Output of a DFT surrogate

According to ML-r2SCAN+rVV10, Sc and Sb on each other's sites in scandium antimonide (space group P63mc) (charge: 0) has an antisite pair formation energy (nearby sites) of 5.51 eV. According to ML-r2SCAN+rVV10, P and Bi on each other's sites in Ca6Bi2PS (space group P21/c) (charge: 0) has an antisite pair formation energy (nearby sites) of 0.39 eV. According to ML-DFT (r2SCAN), Sr and Mn on each other's sites in SrMn2 (space group P63/mmc) (charge: 0) has an antisite pair formation energy (nearby sites) of 1.60 eV. At the ML-DFT (r2SCAN) level, As and V on each other's sites in TiV3As2 (space group R-3m) (charge: 0) shows an antisite pair formation energy (nearby sites) of 3.64 eV. According to ML-r2SCAN+U, Mn and Nb on each other's sites in BaNbMn2O5 (space group P4/nmm) (charge: 0) has an antisite pair formation energy (nearby sites) of 1.66 eV. According to ML-r2SCAN+rVV10, S and Se on each other's sites in Ge4Se3S (space group P-1) (charge: 0) has an antisite pair formation energy (nearby sites) of -0.01 eV. At the ML-DFT (r2SCAN) level, Zn and Ti on each other's sites in TiPdAuZn (space group F-43m) (charge: 0) shows an antisite pair formation energy (nearby sites) of 0.43 eV. At the ML-DFT (r2SCAN) level, C and Y on each other's sites in Y5C2Te3 (space group P63/mmc) (charge: 0) shows an antisite pair formation energy (nearby sites) of 7.99 eV. According to ML-DFT (r2SCAN), Th and Te on each other's sites in thorium monotelluride (space group Fm-3m) (charge: 0) has an antisite pair formation energy (nearby sites) of 4.47 eV. At the ML-DFT (r2SCAN) level, Al and Bi on each other's sites in Ba2AlBi2 (space group C2/m) (charge: 0) shows an antisite pair formation energy (nearby sites) of 1.06 eV. At the ML-DFT (r2SCAN) level, Hf and Sb on each other's sites in Hf10NbSb8Se5 (space group C2/m) (charge: 0) shows an antisite pair formation energy (nearby sites) of 3.23 eV. At the ML-DFT (r2SCAN) level, Ca and Sr on each other's sites in monoclinic Sr2CaWO6 (charge: 0) shows an antisite pair formation energy (nearby sites) of 0.92 eV. At the ML-DFT (r2SCAN) level, Cd and Ca on each other's sites in CaCd5O6 (space group C2/m) (charge: 0) shows an antisite pair formation energy (nearby sites) of 0.07 eV. According to ML-DFT (r2SCAN), Bi and Er on each other's sites in Bi2Er4O9 (space group Pbam) (charge: 0) has an antisite pair formation energy (nearby sites) of 1.44 eV. According to ML-r2SCAN+rVV10, Ag and Y on each other's sites in Y2Ag3 (space group R-3) (charge: 0) has an antisite pair formation energy (nearby sites) of 1.60 eV. According to ML-DFT (r2SCAN), W and In on each other's sites in TlIn3W2O12 (space group Pnnm) (charge: 0) has an antisite pair formation energy (nearby sites) of 2.15 eV. According to ML-DFT (r2SCAN), Cr and Mo on each other's sites in MoCr3B4 (space group Imm2) (charge: 0) has an antisite pair formation energy (nearby sites) of 0.25 eV. At the ML-r2SCAN+rVV10 level, Mo and Al on each other's sites in MoAl (space group P4/nmm) (charge: 0) shows an antisite pair formation energy (nearby sites) of 2.00 eV. At the ML-DFT (r2SCAN) level, Fe and Ge on each other's sites in Fe2Ge (space group Pnma) (charge: 0) shows an antisite pair formation energy (nearby sites) of 1.16 eV. At the ML-DFT (r2SCAN) level, As and Pd on each other's sites in AsPd (space group P4/mmm) (charge: 0) shows an antisite pair formation energy (nearby sites) of 1.64 eV. According to ML-DFT (r2SCAN), Au and Ga on each other's sites in F2Au3Ga5 (space group Ibam) (charge: 0) has an antisite pair formation energy (nearby sites) of 0.45 eV. At the ML-DFT (r2SCAN) level, Ca and Ag on each other's sites in CaAg4Al4 (space group I4/m) (charge: 0) shows an antisite pair formation energy (nearby sites) of 1.76 eV. According to ML-DFT (r2SCAN), Sb and O on each other's sites in senarmontite (antimony trioxide) (charge: 0) has an antisite pair formation energy (nearby sites) of 5.28 eV. At the ML-DFT (r2SCAN) level, Ta and P on each other's sites in TaP3 (space group Imm2) (charge: 0) shows an antisite pair formation energy (nearby sites) of 4.67 eV.